Estimates, from a fitted model

Columns: ML-estimated bulk modulus [gigapascals]; ML-estimated Debye temperature [kelvin]; ML-estimated formation enthalpy [eV/atom]
CeW2O8 64 295 -2.60
V0.82Ta0.18 173 314 -0.07
Au2Se3 32.3 149 0.00
cobalt trichloride (CoCl3) 23.1 228 -0.87
P4H4S6IN 13.0 196 -0.20
LiBr(CN)4 12.0 214 0.21
AgSe 40.8 152 -0.10
Ag2.82Ru0.18Zn1.1C1.8 92 247 0.42
P2N3 134 787 -0.31
Mn2.9Sn1.1 63 285 -0.07
Ba2AgH6 32.4 265 -0.38
LiH12N4O 16.9 444 -0.49
PrAgS2 65 252 -1.55
AlPb2 45.6 134 0.01
Rb4SrTe3 14.9 129 -1.35
Ba2O 15.9 124 -1.90